Properties predicted by machine learning for known or invented materials (not simulated directly).

ML-r²SCAN run on (010)-oriented monoclinic HgTl2SiTeS3 surface in Cm, no. 8, from the bulk band edges finished: ionization potential = 5.31 eV
ML-r2SCAN+rVV10 run on Ni2Si(100)/RuAl(110) interface (remark: this method failed a lab check) finished: work of separation = 3.92 J/m²
ML-r2SCAN with HSE06 band edges run on Pd3Pb/Si(001) stack (remark: this method failed a lab check) finished: electron barrier = 0.59 eV
ML-r²SCAN run on crystalline Ti3TaC4 in contact with Al2O3 (remark: a learned potential made the glass; this method failed a lab check) finished: effective work function = 4.28 eV
ML-r²SCAN run on tetragonal InPt6Mg in P4/mmm, no. 123, paired Mg-on-Pt and Pt-on-Mg antisites, charge: 0 finished: energy to exchange two nearby atoms = 0.90 eV
ML-r²SCAN run on crystalline TcW in contact with Al2O3, with 7 interfacial O atoms per nm² (remark: a learned potential made the glass; this method failed a lab check) finished: effective work function = 5.12 eV
an ML model of a dielectric-dependent hybrid+SOC run on Ca0.5Pb0.5SnO3/KTaO3 on YAl0.5Lu0.5O3(001) (remark: this method failed a lab check) finished: hole barrier from the first layer into the second = 0.93 eV
ML-r2SCAN+rVV10 run on CsZnNpTe3 in Imm2 finished: predicted band gap = 0.83 eV
an ML model of a dielectric-dependent hybrid+SOC run on SrTiO3/BaxSr1−xTiO3 (x = 0.5) heterojunction, (001) orientation, at the in-plane lattice constant of AgSbO3 (remark: this method failed a lab check) finished: hole barrier from the first layer into the second = -0.03 eV
an ML model of the study of adsorption in HSE06+D4 (starting from r2SCAN's structures) run on (11-21)-oriented hexagonal ZnCuLa surface in P-62m, no. 189 finished: adsorption energy of OH by HSE06+D4 = -2.08 eV
ML-r²SCAN run on monoclinic Mg2SrBaF8 in C2, no. 5 finished: bulk modulus = 60 GPa
ML-r2SCAN+rVV10 run on amorphous 35.1Al2O3·39.2SiO2·25.7SrO (remark: a learned potential made the glass) finished: density = 3.08 g/cm³
ML-r2SCAN+rVV10 run on TiMg2 in P-31m, (10-10) surface finished: work function = 3.68 eV
ML-r2SCAN+rVV10 with HSE06 band edges run on Li3PrS3 in R-3, Pr vacancy, in the growth that favours it most (remark: further charges may be stable) finished: formation energy with Fermi level in mid gap = 2.36 eV
ML-r²SCAN run on orthorhombic RuCdO3 in Pnma, no. 62 finished: mean linear thermal expansion at 300 K = 7.5 ppm/K
ML-r2SCAN+rVV10 run on AgBiP2Se6 homobilayer (remark: this method failed a lab check) finished: work of separation = 0.262 J/m²